Calculated results with some random noise added

[approximate HSE06 hybrid DFT] alpha-Al2O3, hafnium–vacancy complex (HfAl–VAl): (0/1−) acceptor level above the valence band = 1.48 eV
[approximate HSE06 hybrid DFT] diamond cubic Si [Fd-3m], As on Si's site next to Zn on Si's site: (0/1−) acceptor level above the valence band = -0.17 eV
[approximate HSE06 hybrid DFT] monoclinic ZrO2, niobium–hydrogen complex (Nb_Zr–H_i): (2+/1+) double donor level above the valence band = 3.39 eV
[approximate HSE06 hybrid DFT] hexagonal La2O3 [P-3m1], germanium–vacancy complex (GeLa–VO): (1−/3−) transition level above the valence band = 3.92 eV